{"compound": "CuPbS3Sc", "space_group": "Cmcm, #63", "method": "ML-r2SCAN", "electronic part of the relative permittivity (ε_el)": 9.5}
{"compound": "Cs3HfF7", "space_group": "Cm", "method": "ML-r2SCAN", "electronic part of the relative permittivity (ε_el)": 2.15}
{"compound": "AlCuOSe", "space_group": "I212121, #24", "method": "ML-HSE06", "electronic part of the relative permittivity (ε_el)": 5.06}
{"compound": "Ga8O16Sn3", "space_group": "P-3m1, #164", "method": "ML-r2SCAN", "electronic part of the relative permittivity (ε_el)": 3.74}
{"compound": "Be2K2O3", "space_group": "P21/c, #14", "method": "ML-HSE06", "electronic part of the relative permittivity (ε_el)": 2.53}
{"compound": "Al4GeN8PbSnTi", "space_group": "I-4, #82", "method": "ML-r2SCAN", "ε_∞ (r2SCAN)": 6.98}
{"compound": "Co3InGeS2", "space_group": "R-3m", "method": "ML-r2SCAN", "electronic part of the relative permittivity (ε_el)": 29.9}
{"compound": "F17K3Sr5Th", "space_group": "Pm, #6", "method": "ML-r²SCANh", "electronic part of the relative permittivity (ε_el)": 2.11}
{"compound": "Bi16O23S", "space_group": "Cm, #8", "method": "ML-HSE06, on the structure from r²SCAN+U", "electronic part of the relative permittivity (ε_el)": 5.49}
{"compound": "Fr2LiMoF6", "space_group": "P-3m1", "method": "ML-HSE06", "electronic part of the relative permittivity (ε_el)": 2.38}
{"compound": "Ag3AlCaF14Ni3", "space_group": "R-3m, #166", "method": "ML-HSE06", "electronic part of the relative permittivity (ε_el)": 2.37}
{"compound": "Fe7Ti5O18", "space_group": "P1", "method": "ML-HSE06, on the structure from r²SCAN+U+rVV10", "electronic part of the relative permittivity (ε_el)": 5.54}
{"compound": "C10H18N4O2", "space_group": "P21212, #18", "method": "ML-r2SCAN", "ε_∞ (r2SCAN)": 2.51}
{"compound": "tellurium(VI) oxide", "space_group": "Im-3, #204", "method": "ML-r²SCAN and r²SCAN+rVV10", "electronic part of the relative permittivity (ε_el)": 4.59}
{"compound": "BaCa3Sb4Se8F4", "space_group": "P1", "method": "ML-r2SCAN", "ε_∞ (r2SCAN)": 8.7}
{"compound": "CaIn2P2", "space_group": "P63/mmc", "method": "ML-r2SCAN", "ε_∞ (r2SCAN)": 10.1}
{"compound": "AlK3Se3", "space_group": "P21/c, #14", "method": "ML-r2SCAN", "ε_∞ (r2SCAN)": 3.57}
{"compound": "Ca2Se5Y2", "space_group": "R-3m, #166", "method": "ML-HSE06", "electronic part of the relative permittivity (ε_el)": 5.47}
{"compound": "O10SbV3", "space_group": "P-1, #2", "method": "ML-r²SCAN+U and PBEsol+U", "electronic part of the relative permittivity (ε_el)": 6.16}
{"compound": "tantalum oxide nitride", "space_group": "P21/c, #14", "method": "ML-HSE06, on the structure from r²SCANh", "electronic contribution to the relative permittivity at the HSE06 level": 7.25}
{"compound": "MgS5Zn4", "space_group": "P3m1, #156", "method": "ML-HSE06", "electronic part of the relative permittivity (ε_el)": 4.83}
{"compound": "Ge2Hg3K2Te8", "space_group": "Imm2, #44", "method": "ML-HSE06", "electronic part of the relative permittivity (ε_el)": 8.3}
{"compound": "MnFe2TiO6", "space_group": "R3", "method": "ML-HSE06, on the structure from r²SCAN+U", "electronic part of the relative permittivity (ε_el)": 5.94}
{"compound": "Ga7K2O18Pr3Zr", "space_group": "P-1, #2", "method": "ML-r2SCAN", "electronic part of the relative permittivity (ε_el)": 3.39}